crystal & symmetry & case & method & remark & result \\
\hline
ordered AlSb₀.₅As₀.₅ & P-4m2 & substitutional magnesium on the aluminum site, optimal growth conditions for forming the defect & ML-r²SCAN+rVV10 with HSE06 band edges & further charges may be stable & defect formation enthalpy with the Fermi energy at midgap 0.53 eV \\
hexagonal rhenium(0001)/orthorhombic Ca₃VN₃(010) contact & - & - & ML-r²SCAN+rVV10 with HSE06 band edges & this method failed a lab check & φ_Bn 0.70 eV \\
amorphous Ge32Sb15Se40Te13 & - & - & ML-r²SCAN with HSE06's shift & a learned potential made the glass; this method failed a lab check & estimated E_g (Tauc) 0.81 eV \\
Ru₂TaWO₈ & Imm2 & - & ML-DFT-r2SCAN & - & unscreened plasma frequency 1.60 eV \\
Hf₆C₂N₅ (31-2) surface & C2/m & - & ML-DFT-r2SCAN & - & work function 2.98 eV \\
copper(001)–titanium disilicide (111) (C49 type) interface & - & - & ML-r²SCAN+rVV10 & this method failed a lab check & interfacial work of separation 2.85 J m-2 \\
amorphous AlGeSe (atomic ratio Al:Ge:Se = 16:27:57) & - & - & ML-DFT-r2SCAN & a learned potential made the glass & static relative permittivity 13.7 \\
Hf₂AgN (150) surface & Cmcm & - & ML-DFT-r2SCAN & - & work function 3.63 eV \\
Mn₃Pd₆Ag & Cmmm & - & ML-DFT-r2SCAN & - & estimated band gap 0.00 eV \\
tin(100)–Ta-terminated aluminium diboride-structured tantalum diboride (0001) interface & - & - & ML-r²SCAN+rVV10 & this method failed a lab check & interfacial work of separation 3.39 J m-2 \\
amorphous GeSbTe (atomic ratio Ge:Sb:Te = 36:15:49) & - & - & ML-r²SCAN+rVV10 & a learned potential made the glass & volumetric mass density 5.64 g/cc \\
amorphous Si–Al–Ba–O–N (21.4 at.% Si, 10.3 at.% Al, 7.9 at.% Ba, 48.9 at.% O and 11.5 at.% N) & - & - & ML-r²SCAN+rVV10 & a learned potential made the glass & volumetric mass density 3.38 g/cc \\
Ga₀.₆₂₅Al₀.₃₇₅N/Zn₀.₉₃₇₅Mg₀.₀₆₂₅O interface, coherently strained to (10−10)-oriented GaN & - & - & ML-HSE06+SOC & this method failed a lab check & ΔE_c (Mg₀.₀₆₂₅Zn₀.₉₃₇₅O relative to Al₀.₃₇₅Ga₀.₆₂₅N) -0.66 eV \\
Pu2BrF4 & R-3m & - & ML-DFT-HSE06 & - & estimated band gap 0.06 eV \\
Ca₄Ru₂O₉ & P2₁/c & - & ML-r²SCAN+rVV10 & - & r2SCAN-BTE orientationally averaged lattice thermal conductivity at 300 K in the isotopically pure limit 3.2 W m-1 K-1 \\
LiHgNpO5 & C2/c & Hg vacancy, in the growth that favours it most & ML-r²SCAN with HSE06 band edges & further charges may be stable & defect formation enthalpy with the Fermi energy at midgap 2.73 eV \\
monolayer MoSe2 on Hf(0001) & - & - & ML-r²SCAN+rVV10 & - & W_ad (unrelaxed) 2.11 J m-2 \\
TiAl₄Ga₂Se₄S₄ & P-1 & - & ML-DFT-r2SCAN & - & effective mass (holes) 2.57 m0 \\
amorphous GeSiAsTeSe (atomic ratio Ge:Si:As:Te:Se = 11:17:26:40:6) & - & - & ML-r²SCAN+D3 & a learned potential made the glass & estimated E_gap (excl. tail states) 1.21 eV \\
Sr₉Ca₄Cd₃Se₁₄S₂ & Pca2₁ & - & ML-HSE06 with spin-orbit coupling where it matters, averaged at 300 K, over all directions & - & average effective mass of holes with the HSE06 hybrid functional 0.81 m0 \\
Pd₆InSb & P4/mmm & - & ML-DFT-r2SCAN & - & shear modulus G 54 GPa \\
orthorhombic ZrGeTe₄(010) on an orthorhombic antimony trisulfide (100) substrate, coincidence cell 2 & - & - & ML-r²SCAN+rVV10 with HSE06 band edges & - & ΔE_v (ZrGeTe₄ relative to Sb₂S₃) 0.98 eV \\
Y₃Mn₃Zn₄Sn₂ & Pnma & - & ML-DFT-r2SCAN & - & unscreened plasma frequency 1.80 eV \\
RbWO₃ & Pm-3m & - & ML-DFT-PBEsol & - & shear modulus G 137 GPa \\